At the ML-r²SCAN level, the (102) face of SrBe3Te4 (space group I-42m, #121) shows an ionization energy of 5.11 eV.

At the ML-r²SCAN level, the (100) face of BaLaCaNbO6 (space group P21, #4) shows an ionization energy of 5.46 eV.

At the ML-r2SCAN+rVV10 level, the (10-2) face of Ba2LaAlO6 (space group C2/m, #12) shows an ionization energy of 4.45 eV.

According to ML-r²SCAN, the (10-10) surface of CaThN2 (space group P63/mmc) has an ionization energy of 2.86 eV.

At the ML-r2SCAN+rVV10 level, the (0001) face of GaSiAsSe (space group P-3m1, #164) shows an ionization energy of 5.42 eV.

At the ML-r²SCAN level, the (212) face of Mg4Al3Cd2Ag3Se12 (space group Pmn21, #31) shows an ionization energy of 5.92 eV.

At the ML-r²SCAN level, the (001) face of Sr9Y6Bi4Pb9O42 (space group P-1, #2) shows an ionization energy of 4.94 eV.

According to ML-r²SCAN, the (10-1) face of SrGe8TeSe8 (space group P21/m, #11) has an ionization energy of 4.68 eV.

According to ML-r²SCAN, the (01-15) face of SrCeO3 (strontium cerate) (space group R3c, #161) has an ionization energy of 5.07 eV.

According to ML-r²SCAN, the (100) face of KNa5AlAs3 (space group P21/c, #14) has an ionization energy of 2.45 eV.

At the ML-r²SCAN level, the (131) face of Zr2SiO6 (space group Fddd, #70) shows an ionization energy of 7.26 eV.

According to ML-r²SCAN, the (100) surface of Li4ZrTiO6 (space group P21/c) has an ionization energy of 5.64 eV.

At the ML-r2SCAN+U level, the (001) face of Eu2Te4O11 (space group C2/c, #15) shows an ionization energy of 5.90 eV.

According to ML-r²SCAN, the (101) face of C2H8NO2P (space group P21/c, #14) has an ionization energy of 6.07 eV.

At the ML-r²SCAN level, the (130) face of MgThS3 (space group Cmcm, #63) shows an ionization energy of 5.38 eV.

At the ML-r²SCAN level, the (001) face of BaMgMo4O14 (space group P-1, #2) shows an ionization energy of 7.94 eV.

At the ML-r2SCAN+rVV10 level, the (001) surface of CoIrSb6 (space group Pmmn) shows an ionization energy of 4.88 eV.

According to ML-r²SCAN, the (20-1) face of Na2Sb4O11 (space group C2/m, #12) has an ionization energy of 6.68 eV.

At the ML-r²SCAN level, the (1-10) surface of Ag2Zn2GeSiTe6 (space group P1) shows an ionization energy of 5.21 eV.

According to ML-r2SCAN+rVV10, the (100) face of CaAg2S2 (space group Pnma, #62) has an ionization energy of 4.68 eV.

At the ML-r²SCAN level, the (01-1) surface of BaZnSbTe4 (space group P-1) shows an ionization energy of 4.86 eV.

At the ML-r²SCAN level, the (11-2) surface of LaNdTaNbO7F2 (space group P21/c) (remark: 4f levels left out) shows an ionization energy of 6.80 eV.

According to ML-r²SCAN, the (10-11) face of CaZn2P2 (space group P-3m1, #164) has an ionization energy of 3.99 eV.

At the ML-r²SCAN level, the (100) face of Na2GaAlSe4 (space group I-4, #82) shows an ionization energy of 5.98 eV.

According to ML-r²SCAN, the (001) face of Ba2ZrO4 (space group I4/mmm, #139) has an ionization energy of 3.89 eV.

According to ML-r2SCAN+rVV10, the (210) face of KAc3SbAsTe2 (space group P2/m, #10) has an ionization energy of 4.01 eV.

According to ML-r²SCAN, the (102) face of MgAl2SiN4 (space group I-42m, #121) has an ionization energy of 5.18 eV.

According to ML-r²SCAN, the (100) face of trirutile-type nickel tantalate has an ionization energy of 7.64 eV.

At the ML-r2SCAN+U level, the (120) face of post-spinel magnesium manganite (space group Pbcm, #57) shows an ionization energy of 5.22 eV.

According to ML-r2SCAN+rVV10, the (001) face of Sr2SiTe2S2 (space group P21/m, #11) has an ionization energy of 3.91 eV.

At the ML-r2SCAN+rVV10 level, the (01-11) face of AlPO4 (aluminum phosphate) (space group P3121, #152) shows an ionization energy of 7.86 eV.

According to ML-r2SCAN+rVV10, the (11-20) face of Cd5SSe4 (space group P3m1, #156) has an ionization energy of 6.05 eV.